Estimates, from a fitted model

For each compound: ML-estimated rigidity modulus [GPa]; ML-estimated formation enthalpy [eV/atom]
GdLi4Ga is 14.3 -0.20
Cs0.95Sr0.05F is 9.7 -2.91
N2Se3 is 9.1 0.44
K2ZrPd2O7 is 40.1 -1.67
Eu3CsBH10 is 16.7 -0.57
Zr1.7Ni2Sn1.3 is 67 -0.65
LaB2Ni2Si is 71 -0.57
Al2Tm4O9 is 75 -3.80
AlMn2Si2 is 89 -0.32
Ti0.02Nb0.98Cr2 is 78 -0.03
Y0.99Ca0.01CrO3 is 107 -3.21
Ho0.95Tm0.05 is 26.6 -0.08
TaCo22B6 is 92 -0.20
MnGaCu2 is 42.7 -0.12
LiMnF3 is 33.9 -3.05
Pb2FeZr6 is 51 -0.35
Co2Mn3Si3O12 is 61 -2.43
GdCO3 is 48.0 -2.73
TiTaB is 148 -0.66
ZnSPd2Sb2 is 32.9 -0.49
Zn0.06Ni0.94O is 89 -1.27
Zn3Ca4Sb2SN6 is 44.5 -0.75
Re2V5Si is 114 -0.41
Y2Ni3Ge3O12 is 67 -2.29
Ir0.1Ti0.9C0.98 is 185 -0.90
BaAl2P2S9 is 14.3 -1.06
LaAl0.2Ni4.8 is 60 -0.28
strontium hydroxide bromide (Sr(OH)Br) is 14.1 -2.24
TbHfSi is 54 -0.73
Cd2Ge (Fm-3m) is 25.5 0.01
Ba0.42Ni4Sb9.92Sn2.08 (Im-3) is 42.4 -0.25
Sc2SrEu2O7 is 77 -3.64